Machine-learning estimates, not calculations

We ran ML-r2SCAN+rVV10 on Zr(0001) on top of BaCu2O2(100) (remark: this method failed a lab check: work of separation) and found that its ideal work of separation (W_sep) is 2.21 J/m².